amorphous Ga0.04Ge0.24Te0.72; ML-r2SCAN+rVV10 (remark: a learned potential made the glass); ρ 5.4 g/cc
amorphous W0.68B0.32; ML-r2SCAN (remark: a learned potential made the glass); ρ 16.4 g/cc
amorphous Cu56B27Pd13Zr4; ML-r2SCAN (remark: a learned potential made the glass); ρ 8.3 g/cc
amorphous Fe0.59Ni0.28B0.13; ML-r2SCAN (remark: a learned potential made the glass); ρ 7.8 g/cc
amorphous Si0.31Se0.69; ML-r2SCAN+rVV10 (remark: a learned potential made the glass); ρ 3.3 g/cc
amorphous Ni0.87N0.13; ML-r2SCAN (remark: a learned potential made the glass); ρ 8.4 g/cc
amorphous Mg57Zr43 oxide; ML-r2SCAN+rVV10 (remark: a learned potential made the glass); ρ 4.3 g/cc
amorphous Hf76Al24 oxynitride with 7% N; ML-r2SCAN+rVV10 (remark: a learned potential made the glass); ρ 8.4 g/cc
amorphous Fe0.55Ta0.07Si0.24P0.14; ML-r2SCAN (remark: a learned potential made the glass); ρ 7.4 g/cc
amorphous Ge5Ag3Te92; ML-r2SCAN+rVV10 (remark: a learned potential made the glass); ρ 5.8 g/cc
amorphous Al39Hf32Zr29 oxynitride with 42% N; ML-r2SCAN+rVV10 (remark: a learned potential made the glass); ρ 6.4 g/cc
amorphous Ca65Zr19Mo16; ML-r2SCAN (remark: a learned potential made the glass); ρ 2.7 g/cc
amorphous Fe80B8Cu12; ML-r2SCAN (remark: a learned potential made the glass); ρ 7.7 g/cc
amorphous Hf0.66Ti0.23Y0.11O1.945; ML-r2SCAN+rVV10 (remark: a learned potential made the glass); ρ 7.9 g/cc
amorphous Si0.13S0.87; ML-r2SCAN+rVV10 (remark: a learned potential made the glass); ρ 2.0 g/cc
amorphous In0.06Ge0.66Te0.28; ML-r2SCAN+rVV10 (remark: a learned potential made the glass); ρ 5.5 g/cc
amorphous silicon lanthanum yttrium oxynitride (La/(Si+La+Y) = 0.25, Y/(Si+La+Y) = 0.12, N/(N+O) = 0.47); ML-r2SCAN+rVV10 (remark: a learned potential made the glass); ρ 4.3 g/cc
amorphous Ta0.5Co0.41Al0.09; ML-r2SCAN (remark: a learned potential made the glass); ρ 13.3 g/cc
amorphous Mo83Fe17; ML-r2SCAN (remark: a learned potential made the glass); ρ 9.7 g/cc
amorphous Si41Hf30Sr29 oxynitride with 10% N; ML-r2SCAN+rVV10 (remark: a learned potential made the glass); ρ 5.1 g/cc
amorphous Se0.36S0.64; ML-r2SCAN+rVV10 (remark: a learned potential made the glass); ρ 2.8 g/cc
amorphous W0.4Mo0.12B0.48; ML-r2SCAN (remark: a learned potential made the glass); ρ 13.3 g/cc
amorphous Sn0.29Si0.71; ML-r2SCAN+rVV10 (remark: a learned potential made the glass); ρ 4.4 g/cc
amorphous Al70Zn23Ni7 oxynitride with 38% N; ML-r2SCAN+rVV10 (remark: a learned potential made the glass); ρ 3.7 g/cc
amorphous Sn0.12As0.3Te0.58; ML-r2SCAN+rVV10 (remark: a learned potential made the glass); ρ 5.6 g/cc
amorphous Hf45Ti32La23 oxide; ML-r2SCAN+rVV10 (remark: a learned potential made the glass); ρ 7.0 g/cc
amorphous Si61Sr24Al9B6 oxide; ML-r2SCAN+rVV10 (remark: a learned potential made the glass); ρ 2.9 g/cc
amorphous Zr0.76Te0.24O2; ML-r2SCAN+rVV10 (remark: a learned potential made the glass); ρ 5.4 g/cc
amorphous lead phosphorus oxynitride (P/(Pb+P) = 0.46, N/(N+O) = 0.49); ML-r2SCAN+rVV10 (remark: a learned potential made the glass); ρ 6.3 g/cc
amorphous Hf0.93Ba0.05Ta0.02O1.96; ML-r2SCAN+rVV10 (remark: a learned potential made the glass); ρ 9.2 g/cc
amorphous boron hafnium silicon aluminum oxynitride (Hf/(B+Hf+Si+Al) = 0.22, Si/(B+Hf+Si+Al) = 0.13, Al/(B+Hf+Si+Al) = 0.1, N/(N+O) = 0.31); ML-r2SCAN+rVV10 (remark: a learned potential made the glass); ρ 4.2 g/cc
amorphous Sb16Se84; ML-r2SCAN+rVV10 (remark: a learned potential made the glass); ρ 4.6 g/cc